Machine-learning estimates, not calculations

surrogate r2SCAN+rVV10 gives TiAl(101) on Cu2O(111) (cuprite structure) (remark: this method failed a lab check: a work of adhesion's change between two substrates) a work of interfacial separation per unit area of 3.06 J m-2. surrogate r2SCAN+rVV10 predicts that TaP(001) on top of Ni₂In₃(011̄1) has an interface separation energy of 3.45 J m-2. surrogate r2SCAN+rVV10 predicts that Zr₂Si(101) on top of In(101) has an interface separation energy of 2.34 J m-2. surrogate r2SCAN+rVV10 predicts that Pm-3m Sr3SnO(110) on Fm-3m Au(111) has an interface separation energy of 1.4 J m-2. surrogate r2SCAN+rVV10 predicts that Hf₂Si(001) on top of CuTe(001) has an interface separation energy of 2.41 J m-2. surrogate r2SCAN+rVV10 gives Ni₂In₃(011̄1) on top of CaS(100) (remark: this method failed a lab check: work of separation) an interface separation energy of 0.59 J m-2. surrogate r2SCAN+rVV10 gives YScO₃(100) on top of cubic La₂O₃(110) an interface separation energy of 1.6 J m-2. surrogate r2SCAN+rVV10 predicts that MoC(101̄0) on top of Mo₅Si₃(110) has an interface separation energy of 4.77 J m-2.